A vacant Ta site in Ta₂Pt₃Se₈ (#55) (at the allowed chemical potentials that minimize its formation energy) was studied in ML-r2SCAN with HSE06 band edges (remark: further charges may be stable), where its formation energy with Fermi level at valence band top (charge +1) equals 2.59 eV.
A substitutional Nb impurity at the W site in Al₆WO₁₂ (#148) (at the allowed chemical potentials that minimize its formation energy) was studied in ML-r2SCAN with HSE06 band edges (remark: further charges may be stable), where its formation energy with Fermi level at valence band top (charge +1) equals 1.96 eV.
Within ML-r2SCAN+rVV10 with HSE06 band edges, Ag on Cd's site in HgCd7Te8 (F-43m) (in the growth that favours it most) (remark: further charges may be stable) is found to have a formation energy with Fermi level at valence band top (charge +1) of 1.06 eV.
Within ML-r2SCAN with HSE06 band edges, a vacant In site in thortveitite-type In₂Si₂O₇ (at the allowed chemical potentials that minimize its formation energy) (remark: further charges may be stable) is found to have a formation energy with Fermi level at valence band top (charge +1) of 5.91 eV.